Estimates, from a fitted model

For each compound: ML-estimated enthalpy of formation from the elements [eV/atom]; ML-estimated shear modulus [GPa]; ML-estimated Debye temperature θ_D [kelvins]; ML-estimated bulk modulus [gigapascals]
Na<sub>3</sub>SI -1.33, 13, 243, 22.9
intermetallic GdAl<sub>3</sub> -0.45, 48, 358, 73
zirconium terbium cobalt silicide (Zr<sub>0.3</sub>Tb<sub>1.7</sub>Co<sub>3</sub>Si<sub>5</sub>) -0.72, 90, 496, 148
TiAg<sub>3</sub>C<sub>2</sub>SN<sub>3</sub> -0.04, 13, 191, 35.3
La0.3Nd0.7CoO2.985 (space group Pnma) -2.57, 90, 477, 167
Ag<sub>0.928</sub>K<sub>1.37</sub>Rb<sub>0.7</sub>YCl<sub>6</sub> -2.14, 9, 180, 20.9
K3WO3N -1.79, 13, 232, 28.8
K<sub>2</sub>S<sub>13</sub>Zr<sub>6</sub> (space group No. 12) -1.81, 19, 250, 31.5